Surrogate-model predictions

We ran ML-predicted r²SCAN+rVV10 on cubic V3Si(110) covered by pyrite-type CuS2(110) and found that its work of separation per unit area is 5.06 J/m².